Machine-learning estimates, not calculations

Q: What does estimated HSE give for As on C's site next to Pd on C's site in C (Fd-3m)?
A: The binding energy (positive if they attract) (between neutral defects) is 3.83 eV.